{"formula": "Au₂InBiSe₄", "sg": "P1, triclinic", "case": "T = 300 K", "xc": "ML-r2SCAN+rVV10", "isotopically pure lattice thermal conductivity [W/(m·K)]": 0.69}
{"formula": "GaTaO₄", "sg": "Pbcn, orthorhombic", "case": "Oᵢ defect", "xc": "an ML model of the study of a defect (r2SCAN, against HSE06's band edges)", "remark": "further charges may be stable", "defect formation energy for a midgap Fermi level, minimized over the allowed atomic chemical potentials [eV]": 3.77}
{"formula": "amorphous W47Mo48B5", "xc": "ML-r²SCAN", "remark": "a learned potential made the glass; the modulus is about 15% above a fully relaxed glass's", "modulus of elasticity [GPa]": 205}
{"formula": "crystalline IrTa–Al₂O₃ interface", "xc": "ML-r²SCAN", "remark": "a learned potential made the glass; this method failed a lab check", "WF_eff [eV]": 4.39}
{"formula": "Bi", "sg": "R3̄m, rhombohedral", "case": "dilute-limit Si incorporation", "xc": "ML-r2SCAN+rVV10", "solution energy relative to the elemental solute [eV]": 1.23}
{"formula": "Cu₆Al", "sg": "Pbam, orthorhombic", "xc": "ML-r²SCAN", "elastic shear modulus [GPa]": 51}
{"formula": "FeAl in contact with Ge (110)", "xc": "ML-r²SCAN", "γ_int [J m⁻²]": 0.92}
{"formula": "La₂NiRh", "sg": "Amm2, orthorhombic", "xc": "ML-r²SCAN", "elastic shear modulus [GPa]": 16.1}
{"formula": "Nd₅Al₃Ti₃S₁₈", "sg": "C2/m, monoclinic", "xc": "ML-HSE", "remark": "4f levels left out", "estimated electronic band gap [eV]": 1.35}
{"formula": "crystalline Hf₃WN₄–Al₂O₃ interface, with 7 interfacial O atoms per nm²", "xc": "ML-r²SCAN", "remark": "a learned potential made the glass", "work of separation W_sep without relaxation [J m⁻²]": 4.44}
{"formula": "Ba₃La₂Sr₂PtO₁₀", "sg": "C2/m, monoclinic", "xc": "ML-r²SCAN", "α_V/3 at 300 K [×10⁻⁶ K⁻¹]": 11.2}
{"formula": "amorphous Si5Se42Te53", "xc": "ML-r2SCAN+rVV10", "remark": "a learned potential made the glass", "formation energy [eV per atom]": 0.06}